# Properties predicted by machine learning for real and hypothetical materials (not calculations)

Task: estimate the ML-r²SCAN+rVV10 result for Ba3Ca3As4P2 (P-62m).
Answer: bulk modulus K 44 GPa

Task: estimate the ML-RPBE result for FeSb₂Tb₆ (101̄0) (P6̄2m, #189).
Answer: E_ads(H) from RPBE -1.0 eV

Task: estimate the ML-r²SCAN+rVV10 result for the palladium (111)/FeB-type titanium monosilicide (110) interface (remark: this method failed a lab check).
Answer: work of interfacial separation per unit area 4.1 J/m²

Q: What does ML-DFT-r2SCAN give for O₈Sn₃V (Cm, #8)?
A: The formation energy is -2.0 eV per atom.

Q: What does ML-DFT-r2SCAN give for Al alloyed with Hf (T = 600 K)?
A: The grain boundary segregation free energy is -0.3 eV.

Q: What does ML-DFT-r2SCAN give for CaLu₂S₄ (0 0 1) (Pnma, #62) (from the bulk band edges)?
A: The E_vac − E_VBM is 6.0 eV.

Task: estimate the ML-r²SCAN with HSE06's shift result for amorphous Hf79Al11W10 oxide (remark: a learned potential made the glass; this method failed a lab check).
Answer: predicted optical band gap (Tauc) 4.3 eV

Q: What does ML-r²SCAN+rVV10 give for P-3m1 CaO2H2(0001) on R-3m Ba3Nb2O8(0001) (remark: this method failed a lab check)?
A: The interface separation energy is 0.8 J/m².

Q: What does ML-DFT-r2SCAN give for the (110) surface of Zn3RhC (Pm-3m)?
A: The work function Φ is 4.2 eV.

Q: What does an ML model of a learned potential give for amorphous 51.6Al₂O₃–41.3SiO₂–7.1La₂O₃ (mol%)?
A: The mass per unit volume is 3.1 g/cm3.

Task: estimate the ML-DFT-HSE06 result for SSc₂Se₂ (0 1 0) (Immm, #71) (from the bulk band edges).
Answer: E_vac − E_VBM 5.9 eV

Q: What does ML-DFT-r2SCAN give for the (20-1) surface of SrCaAl2O5 (C2/m)?
A: The surface energy σ is 1.2 J/m².